A fitted model's guesses for materials that may not exist (not simulated directly):

Calculations on Ti(0001) on CaZrO3(001) (orthorhombic perovskite structure) with ML-r²SCAN+rVV10 (remark: this method failed a lab check) yield a wetting angle θ of 87 °.